Output of a DFT surrogate for known or invented materials.

Crystal  Space group  Case  Functional  Remark  Result
FeCrHfS4  C2/m  -  ML-r2SCAN  -  B_0 79 GPa
Sc2Ge2O7  P-1  -  ML-r2SCAN  -  hole mass 7.4 m₀
Hg3Mg3Sc2  P63/mcm, No. 193  -  ML-r2SCAN  -  B_0 62 GPa
Zr3Ir on top of Ga2AsP(110)  -  -  ML-r2SCAN with HSE06 band edges  this method failed a lab check  E_c − E_F at the interface 0.91 eV
LaVO4  I41/amd  Sn on V's site, in the growth that favours it most  ML-r2SCAN with HSE06 band edges  further charges may be stable  defect formation energy E^f for a mid-gap Fermi level 1.74 eV
AlFeSi7Y23  P1, No. 1  neutral aluminum-site vacancy, aluminum chemical potential at its upper limit  ML-r2SCAN  -  E_f 2.36 eV
Ag0.5K0.5TaO3/Sr0.5Ca0.5Sn0.25Ti0.75O3 heterojunction on a (001) NaTaO3 substrate  -  -  an ML model of a dielectric-dependent hybrid with spin–orbit coupling  this method failed a lab check  ΔE_v (K0.5Ag0.5TaO3 relative to Sr0.5Ca0.5Sn0.25Ti0.75O3) 0.44 eV
amorphous Ta79Al21 oxide  -  -  ML-r2SCAN+rVV10  a learned potential made the glass  E-modulus 93 GPa